Surrogate-model predictions

At the ML-estimated r²SCAN+rVV10 level, Cu(111) deposited on zinc-blende BN(111)B (remark: this method failed a lab check: work of separation) shows a work of separation of 2.12 J/m².
According to ML-estimated r²SCAN+rVV10, MnIr(110) deposited on Pd7Se4(100) has a work of separation of 3.21 J/m².